As for LiPb2O4, its ML-estimated work function is 5.45 eV.